Estimated by a model fitted to DFT

Si-site S with an adjacent Si vacancy, q = +2 in SiC (space group F-43m) (3C) was studied in ML-predicted r2SCAN, where its migration energy equals 6.18 eV. Within ML-HSE06, P_i carrying total charge -1 in bixbyite Y2O3 is found to have a migration barrier of 1.45 eV. Within ML-estimated r2SCAN, I interstitial in charge state +1 in Ga2O3 (space group C2/m) (β-phase) is found to have a migration enthalpy of 0.33 eV. Within ML-predicted r2SCAN, migration of interstitial aluminum in ZnO (space group P63mc) (wurtzite, charge +1) is found to have a migration barrier of 1.14 eV.